Machine-learning estimates, not calculations

LaBr$_{3}$ (10$\bar{1}$0) [P6$_{3}$/m]/B$_{6}$O (0001) [R$\bar{3}$m] junction / ML-estimated r2SCAN+rVV10 / W$_{sep}$: 0.5 J m⁻²
TmTl (110) [Pm$\bar{3}$m]/CoAl (110) [Pm$\bar{3}$m] junction / ML-estimated r2SCAN+rVV10 / W$_{sep}$: 2.7 J m⁻²
Ni (111) [Fm$\bar{3}$m]/PbF$_{2}$ (111) [Fm$\bar{3}$m] junction / ML-estimated r2SCAN+rVV10 (remark: this method failed a lab check: work of separation) / W$_{sep}$: 0.95 J m⁻²
P63/m Nb3Se4(10-10) on Pnnm Zr2Se(110) / ML-estimated r2SCAN+rVV10 / W$_{sep}$: 2 J m⁻²
interface between Al$_{3}$Sc (111) and Ti-terminated CaTiO$_{3}$ (010) / ML-estimated r2SCAN+rVV10 (remark: this method failed a lab check: a work of adhesion's change between two substrates) / W$_{sep}$: 1.56 J m⁻²
GeO$_{2}$ (110) [P4$_{2}$/mnm]/BiCuS$_{2}$ (001) [Pnma] junction / ML-estimated r2SCAN+rVV10 / W$_{sep}$: 0.71 J m⁻²
Pm-3m NbIr3(110) on Fd-3m YPt2(100) / ML-estimated r2SCAN+rVV10 / W$_{sep}$: 4.21 J m⁻²
interface between Sc (0001) and C49-type TiSi$_{2}$ (001) / ML-estimated r2SCAN+rVV10 (remark: this method has passed no lab check, and failed one on pairs that react) / W$_{sep}$: 3.53 J m⁻²
Li$_{2}$AgSb (110) [F$\bar{4}$3m]/Li$_{2}$Se (110) [Fm$\bar{3}$m] junction / ML-estimated r2SCAN+rVV10 / W$_{sep}$: 0.5 J m⁻²
TaTe$_{2}$ (20$\bar{1}$) [C2/m]/ZrRu (110) [Pm$\bar{3}$m] junction / ML-estimated r2SCAN+rVV10 / W$_{sep}$: 1.85 J m⁻²
BaSb$_{2}$O$_{6}$ (10$\bar{1}$2) [P$\bar{3}$1m]/BaCO$_{3}$ (101) [Pnma] junction / ML-estimated r2SCAN+rVV10 / W$_{sep}$: 1.04 J m⁻²
ScPt$_{3}$ (100) [Pm$\bar{3}$m]/PtF$_{4}$ (010) [Fdd2] junction / ML-estimated r2SCAN+rVV10 (remark: this method failed a lab check: work of separation) / W$_{sep}$: 4.29 J m⁻²